{"compound": "TaNb2O7F", "space_group": "Pmmn", "system": "Fe incorporated on the Nb sublattice", "method": "ML-HSE06", "remark": "further charges may be stable", "(0/-) thermodynamic transition level above the valence band edge [eV]": 0.99}
{"compound": "In0.5Ga0.5As0.75Sb0.25/Hg0.25Zn0.25Cd0.0625Mg0.4375Se heterostructure, strained to GaAs0.75Sb0.25 (001)", "method": "ML-HSE06 + SOC", "remark": "this method failed a lab check", "valence band lineup (In0.5Ga0.5As0.75Sb0.25 measured from Hg0.25Zn0.25Cd0.0625Mg0.4375Se) [eV]": 1.33}
{"compound": "Fe3In3Si2", "space_group": "P-1", "method": "ML-r2SCAN", "bulk modulus B [GPa]": 78}
{"compound": "TlVOF3", "space_group": "Pnma", "method": "ML-r2SCAN+U", "electron effective mass [m₀]": 10.9}
{"compound": "Nb3Te4", "space_group": "Immm", "system": "(001) surface", "method": "ML-r2SCAN", "work function [eV]": 4.41}
{"compound": "largely disordered AuTi on amorphous SiO2", "method": "ML-r2SCAN", "remark": "a learned potential made the glass; this method failed a lab check", "effective metal work function [eV]": 4.03}
{"compound": "Ba2Sr4Pd", "space_group": "P2/m", "method": "ML-r2SCAN", "plasma frequency [eV]": 1.62}
{"compound": "GeSe3S8", "space_group": "Ia-3", "method": "ML-r2SCAN, averaged at 300 K, over all directions", "average hole effective mass [m₀]": 3.07}
{"compound": "iridium monosilicide/zinc telluride (001) Schottky junction", "method": "ML-r2SCAN", "interface energy E_int [J/m2]": 1.52}
{"compound": "Ba3CuMnO6", "space_group": "C2/c", "method": "ML-r2SCAN+U and HSE06", "electronic dielectric constant": 4.39}
{"compound": "β-Al1.5In0.25Ga0.25O3/β-AlIn0.25Ga0.75O3 on β-Al0.25Ga1.75O3(−201)", "method": "an ML model of a dielectric-dependent hybrid + SOC", "remark": "this method failed a lab check", "valence band lineup (β-Al1.5In0.25Ga0.25O3 measured from β-AlIn0.25Ga0.75O3) [eV]": -0.13}
{"compound": "MnB on Si(001)", "method": "ML-r2SCAN", "interface energy E_int [J/m2]": 2.61}
{"compound": "Ge(SO3)2", "space_group": "P2_1/c", "system": "Al incorporated on the Ge sublattice, growth conditions most conducive to defect formation", "method": "ML-r2SCAN with HSE06 band edges", "remark": "further charges may be stable", "defect formation enthalpy with the Fermi energy at midgap [eV]": 0.81}
{"compound": "SrFeSbO", "space_group": "P2_1/m", "method": "ML-r2SCAN", "ΔHf [eV/atom]": -1.41}
{"compound": "Ir4Sn3As", "space_group": "P4/mmm", "method": "ML-r2SCAN", "ΔHf [eV/atom]": -0.09}
{"compound": "CsWMoO6F", "space_group": "P1", "method": "ML-r2SCAN+rVV10", "bulk modulus B [GPa]": 41.9}
{"compound": "CuPd (110) on top of magnesium oxide (110)", "method": "ML-r2SCAN+rVV10", "remark": "this method failed a lab check", "interfacial work of separation [J/m2]": 1.93}
{"compound": "YH2(AlH4)", "space_group": "P-1", "method": "ML-r2SCAN+rVV10", "predicted energy band gap [eV]": 2.28}
{"compound": "I4/mmm Cs2HgO2(101) on Ibam SiS2(010)", "method": "ML-r2SCAN+rVV10", "remark": "this method failed a lab check", "interfacial work of separation [J/m2]": 0.12}
{"compound": "Be0.9Er0.1O1.05/SiGe", "method": "ML-r2SCAN with hybrid band edges", "remark": "a learned potential made the glass; this method failed a lab check; 4f levels left out", "conduction band discontinuity (Be0.9Er0.1O1.05 minus SiGe) [eV]": 3.16}
{"compound": "CeTh4Te10", "space_group": "I4/mmm", "method": "ML-HSE06", "ΔHf [eV/atom]": -1.49}
{"compound": "crystalline TaAlC2 deposited on hafnium oxide", "method": "ML-r2SCAN", "remark": "a learned potential made the glass; this method failed a lab check", "effective metal work function [eV]": 4.41}
{"compound": "a-Si0.59Ta0.15Sc0.15Ti0.11O1.74N0.17", "method": "an ML model of a learned potential", "ρ_mass [g/cm3]": 3.43}
{"compound": "Na3Tl(IO3)4", "space_group": "P-1", "method": "ML-r2SCAN", "electron effective mass [m₀]": 1.62}
{"compound": "P2Te2Se", "space_group": "R-3m", "system": "H interstitial", "method": "an ML model of the study of a defect (r2SCAN+rVV10, against HSE06's band edges)", "remark": "further charges may be stable", "ΔEf of the defect at midgap under optimal growth conditions for its formation [eV]": 1.34}
{"compound": "Ca3AuSi3", "space_group": "Imm2", "method": "ML-PBEsol", "bulk modulus B [GPa]": 61}
{"compound": "SrHfxTi1−xO3 (x = 0.5)/Y0.5Bi0.5Sc0.75Lu0.25O3 heterostructure, strained to SrZr0.75Hf0.25O3 (001)", "method": "an ML model of a dielectric-dependent hybrid + SOC", "remark": "this method failed a lab check", "conduction band lineup (Y0.5Bi0.5Sc0.75Lu0.25O3 measured from SrHf0.5Ti0.5O3) [eV]": 0.46}
{"compound": "Sr2SbF", "space_group": "R3m", "method": "ML-r2SCAN and HSE06", "low-frequency dielectric constant": 15.4}
{"compound": "BiIn3Te6", "space_group": "R-3m", "method": "ML-r2SCAN+rVV10", "shear modulus G [GPa]": 13.4}
{"compound": "a-Te45Ca29Sb26", "method": "ML-r2SCAN with HSE06's shift", "remark": "a learned potential made the glass; this method failed a lab check", "predicted optical gap E_opt from Tauc extrapolation [eV]": 1.32}
{"compound": "MnTi3Pb2(AsO4)6", "space_group": "R3", "method": "ML-r2SCAN+U", "ΔHf [eV/atom]": -1.98}
{"compound": "NiZnO3", "space_group": "P6_3/mmc", "method": "ML-r2SCAN+U", "shear modulus G [GPa]": 63}